# Output of a DFT surrogate for materials that may not exist (not calculations)

| crystal | space group | system | method | remark | result |
|---|---|---|---|---|---|
| FeAgAl | F-43m | - | ML-DFT (PBEsol) | - | bulk modulus K 113 GPa |
| Mo host with B solute at T = 700 K | - | - | ML-DFT (r2SCAN) | - | grain-boundary segregation free energy ΔG_seg -2.93 eV |
| Ba4Zn(CN2)4F2 | P21/c | - | ML-DFT (r2SCAN) | - | static k value 10.7 |
| Al2Te3 in bilayer form | - | - | ML-r²SCAN+rVV10 | this method failed a lab check | interlayer separation energy 0.221 J/m^2 |
| Y2CoO5 | P212121 | - | ML-r²SCAN+U | - | bulk modulus K 154 GPa |
| Hf4AlC3 | P63/mmc | (10-10) surface | ML-DFT (r2SCAN) | - | WF 3.59 eV |
| SrCo3Ge2 | P63/mmc | - | ML-r²SCAN, from the Fermi surface | - | mean plasma energy ħω_p 3.74 eV |
| NiCo3S4 | P1 | - | ML-r²SCAN+rVV10 | - | E_f -0.43 eV atom⁻¹ |
| LiThBi | P4/nmm | - | ML-r²SCAN+D4, from the Fermi surface | - | mean plasma energy ħω_p 2.93 eV |
| MgAu2F12 | P-4m2 | - | ML-DD-RSH-CAM with spin-orbit coupling | - | predicted band gap Eg 6.90 eV |
| Tl2MnF4 | C2/m | - | ML-r²SCAN+U and HSE06 | - | high-frequency relative permittivity 3.21 |
| ordered Sr3Mg3.5Zn3.5Ge4 | I4/mmm | - | ML-DFT (r2SCAN) | - | bulk modulus K 51.8 GPa |
| PuH2Cl6 | C2/c | - | ML-r²SCAN+rVV10 | without LO-TO splitting | highest optical phonon frequency at Γ 1800 1/cm |
| crystalline HfNbC2 in contact with a-HfSiO4, with 4.5 interfacial O atoms per nm² | - | - | ML-DFT (r2SCAN) | a learned potential made the glass | unrelaxed work of separation 2.16 J/m^2 |
| NiSi | Pnma | - | ML-DFT (r2SCAN) | - | average linear thermal expansivity at room temperature 9.5 ppm/K |
| non-crystalline barium-antimony (42 at.% Ba and 58 at.% Sb) | - | - | ML-r²SCAN+rVV10 | a learned potential made the glass | mass density 5.48 g/cm3 |